Estimates for ideal, clean interfaces

CdZnTe₂(001) [zincblende (100)] grown on ZnTe(100); estimated r²SCAN+rVV10; work of separation (WoS) 0.7 J/m²
YRh₂(110) grown on CuGaS₂(110); estimated r²SCAN+rVV10 (remark: this method failed a lab check: work of separation); work of separation (WoS) 2.1 J/m²
Nb₅B₆(010) grown on AlB₂(101̄1); estimated r²SCAN+rVV10; work of separation (WoS) 3.9 J/m²
Y₅Ge₃(0001) grown on AuSn(0001); estimated r²SCAN+rVV10; work of separation (WoS) 3.2 J/m²
Ta₂C(0001) (anti-CdI2 structure) with a Hf(0001) overlayer; estimated r²SCAN+rVV10 (remark: this method has passed no lab check, and failed one on pairs that react); interfacial cleavage energy 4.8 J/m²
Nb₂Se(001) grown on Nb(110); estimated r²SCAN+rVV10; work of separation (WoS) 2.9 J/m²
Pmmn Cu3Ge(100) on Immm Na2PtO2(001); estimated r²SCAN+rVV10 (remark: this method failed a lab check: work of separation); work of separation (WoS) 0.7 J/m²
HoHg(110) grown on Bi₁₂SiO₂₀(110); estimated r²SCAN+rVV10 (remark: this method failed a lab check: work of separation); work of separation (WoS) 2.6 J/m²
PtSe₂(0001) grown on Y₃TaO₇(110); estimated r²SCAN+rVV10 (remark: this method failed a lab check: work of separation); work of separation (WoS) 0.5 J/m²
V₃B₄(110) grown on SmRh(110); estimated r²SCAN+rVV10; work of separation (WoS) 3.4 J/m²
NiSb(0001) grown on MnF₂(100); estimated r²SCAN+rVV10 (remark: this method failed a lab check: work of separation); work of separation (WoS) 0.9 J/m²
IrO₂(101) grown on Zr₂Ni(110); estimated r²SCAN+rVV10; work of separation (WoS) 6.4 J/m²
PtCoO₂(112̄0) grown on TaP(101); estimated r²SCAN+rVV10; work of separation (WoS) 2.8 J/m²
Cmmm Ta5B6(010) on I-42d CdSnAs2(101); estimated r²SCAN+rVV10 (remark: this method failed a lab check: work of separation); work of separation (WoS) 1.7 J/m²
ZrC(110) (rock salt structure) with a Rh(111) overlayer; estimated r²SCAN+rVV10 (remark: this method has passed no lab check, and failed one on pairs that react); interfacial cleavage energy 5 J/m²
I4/mmm VNi3(001) on C2/m ZnV2O6(10-1); estimated r²SCAN+rVV10 (remark: this method failed a lab check: work of separation); work of separation (WoS) 2.8 J/m²